Surrogate-model predictions

Within surrogate HSE06, the complex formed by a tantalum dopant on a hafnium site and a rhenium dopant on a hafnium site in m-hafnium oxide is found to have a binding energy (positive if they attract) (Re_Hf(-2) + Ta_Hf(-1) → Re_Hf–Ta_Hf(-3)) of 0.04 eV.
Within surrogate HSE06, the complex formed by a titanium dopant on a molybdenum site and a tellurium dopant on a sulfur site in molybdenite (molybdenum disulfide) (No. 194) (remark: shallow levels aren't counted) is found to have a transition level above valence band (-1/-2) of 0.72 eV.
The complex formed by a vanadium dopant on a carbon site and a boron dopant on a silicon site in 4H-silicon carbide was studied in estimated HSE06 (remark: shallow levels aren't counted), where its transition level above valence band (0/-1) equals 2.58 eV.
Within ML-estimated HSE06, the complex formed by a gallium monovacancy and a silicon dopant on a nitrogen site in hexagonal gallium nitride is found to have a binding energy (positive if they attract) (between neutral defects) of 4.69 eV.